Calculated results with some random noise added

bixbyite diindium trioxide [Ia-3, no. 206], V(O)-H(i) pair; approximate HSE06; binding energy (positive if they attract) (Fermi level at mid-gap): -0.56 eV